| Compound | Symmetry | Method | Daylight through a 10 nm film [%] |
|---|---|---|---|
| Y-Ru-Cu-Al compound YRuCuAl2 | Fm-3m, #225 | ML-r2SCAN | 31.1 |